Estimates for ideal, clean interfaces

compound & method & remark & work of separation [J/m2] \\
\hline
IrGe(011) [Pnma] grown on Al(100) [Fm$\bar{3}$m] & ML-estimated r2SCAN+rVV10 & - & 2.51 \\
Ru$_4$Si$_3$(001) [Pnma] grown on Ti$_6$Ge$_5$(010) [Ibam] & ML-estimated r2SCAN+rVV10 & - & 4.18 \\
film of AgMg(110) on lithium niobate-type LiTaO$_3$(10$\bar{1}$0) & ML-estimated r2SCAN+rVV10 & this method failed a lab check: a work of adhesion's change between two substrates & 0.94 \\
Fm-3m Tl2PtCl6(111) on Imma Ca3GeO(110) & ML-estimated r2SCAN+rVV10 & - & 2.18 \\
LuIr$_2$(111) [Fd$\bar{3}$m] grown on CoPt(101) [P4/mmm] & ML-estimated r2SCAN+rVV10 & - & 4.25 \\
I4/mmm In(101) on F-43m BN(111)A & ML-estimated r2SCAN+rVV10 & this method failed a lab check: work of separation & 1.33 \\
P6/mmm SrPd5(0001) on Fm-3m Rh(110) & ML-estimated r2SCAN+rVV10 & - & 3.94 \\
TiN(001) on Mo2B(101) (CuAl2 structure) & ML-estimated r2SCAN+rVV10 & this method has passed no lab check, and failed one on pairs that react & 2.6 \\
ScSb(100) [Fm$\bar{3}$m] grown on Sr$_2$Sn(001) [Pnma] & ML-estimated r2SCAN+rVV10 & this method failed a lab check: work of separation & 0.87 \\
Zn(0001) [P6$_3$/mmc] grown on YbHg(111) [Pm$\bar{3}$m] & ML-estimated r2SCAN+rVV10 & - & 1.58 \\
Fd-3m LaMg2(111) on Pm-3m ScPt3(111) & ML-estimated r2SCAN+rVV10 & - & 3.16 \\
Ag(110) [Fm$\bar{3}$m] grown on Pd(111) [Fm$\bar{3}$m] & ML-estimated r2SCAN+rVV10 & - & 2.77 \\
Nb$_5$B$_6$(010) [Cmmm] grown on Ti$_2$GaC(10$\bar{1}$0) [P6$_3$/mmc] & ML-estimated r2SCAN+rVV10 & - & 4.13 \\
CrB$_4$(101) [Pnnm] grown on ZrC(100) [Fm$\bar{3}$m] & ML-estimated r2SCAN+rVV10 & - & 3.18 \\
P6/mmm MgB2(10-11) on Pm-3m MgAg(111) & ML-estimated r2SCAN+rVV10 & - & 1.76 \\
film of Cr(110) on molybdenum disilicide-type MoSi$_2$(001) & ML-estimated r2SCAN+rVV10 & this method has passed no lab check, and failed one on pairs that react & 4.03 \\
TaS$_2$(0001) [P6$_3$/mmc] grown on TaGe$_2$(10$\bar{1}$0) [P6$_2$22] & ML-estimated r2SCAN+rVV10 & - & 1.67 \\
FePt(001) [P4/mmm] grown on BeO(10$\bar{1}$0) [P6$_3$mc] & ML-estimated r2SCAN+rVV10 & this method failed a lab check: work of separation & 1.32 \\
film of Hf(0001) on Sr-terminated orthorhombic perovskite-type SrZrO$_3$(101) & ML-estimated r2SCAN+rVV10 & this method failed a lab check: a work of adhesion's change between two substrates & 1.4 \\
YSi(010) [Cmcm] grown on Cu$_6$Sn$_5$(110) [C2/c] & ML-estimated r2SCAN+rVV10 & - & 2.18 \\
film of La(111) on TaN-terminated TaN(11$\bar{2}$1) (ε-TaN type) & ML-estimated r2SCAN+rVV10 & this method has passed no lab check, and failed one on pairs that react & 2.78 \\
Cr(100) [Im$\bar{3}$m] grown on NaI(110) [Fm$\bar{3}$m] & ML-estimated r2SCAN+rVV10 & this method failed a lab check: work of separation & 0.49 \\
SrPd$_5$(0001) [P6/mmm] grown on TbMg(100) [Pm$\bar{3}$m] & ML-estimated r2SCAN+rVV10 & - & 4.01 \\
Cr$_2$AlC(0001) [P6$_3$/mmc] grown on CaI$_2$(0001) [P$\bar{3}$m1] & ML-estimated r2SCAN+rVV10 & this method failed a lab check: work of separation & 0.23 \\